{"compound": "Hf2Pd on GaP(110)", "method": "ML-r2SCAN with HSE06 band edges", "remark": "this method failed a lab check", "electron barrier [eV]": 1.0}
{"compound": "yttrium monotelluride/germanium(110) interface", "method": "ML-r2SCAN with HSE06 band edges", "remark": "this method failed a lab check", "electron barrier [eV]": 0.6}
{"compound": "Hf5Si3/silicon(111) interface, with interfacial Sc", "method": "ML-r2SCAN with HSE06 band edges", "remark": "this method failed a lab check", "electron barrier [eV]": 0.3}
{"compound": "V3Pt/6H-SiC(0001) interface", "method": "ML-r2SCAN with HSE06 band edges", "remark": "this method failed a lab check", "electron barrier [eV]": 0.8}